Estimated by a model fitted to DFT

[ML-estimated r²SCAN+rVV10] RhSi(111)/InGaN2(010) [wurtzite (10-10)] (remark: this method failed a lab check: work of separation): W_sep = 3 J/m^2
[ML-estimated r²SCAN+rVV10] Pnna BiNbO4(010) on I-42d AgGaS2(103): W_sep = 0.3 J/m^2
[ML-estimated r²SCAN+rVV10] In6WO12(0001)/hexagonal MoS2(0001): W_sep = 0.4 J/m^2
[ML-estimated r²SCAN+rVV10] Rb2Te(111)/MgSiAs2(100): W_sep = 0.8 J/m^2
[ML-estimated r²SCAN+rVV10] Bi2GeO5(100)/MnSe(100): W_sep = 1.2 J/m^2
[ML-estimated r²SCAN+rVV10] TaNi2(001)/Ti2AlC(0001): W_sep = 4.9 J/m^2
[ML-estimated r²SCAN+rVV10] Pnma PtGe(001) on P63/mmc Ru(10-10): W_sep = 3.5 J/m^2
[ML-estimated r²SCAN+rVV10] Zn(0001) in contact with LaPO4(001) (remark: this method failed a lab check: a work of adhesion's change between two substrates): W_sep = 0.4 J/m^2